Output of a DFT surrogate for materials that may not exist (not first-principles results).

According to ML-r2SCAN with HSE06 band edges, Ni3Sb on β-Ga2O3(100) (remark: this method failed a lab check) has a Schottky barrier to the conduction band of 0.55 eV. At the ML-r2SCAN with HSE06 band edges level, InGaP2 (001) with a Zr2Pd overlayer (remark: this method failed a lab check) shows a Schottky barrier to the conduction band of 0.68 eV.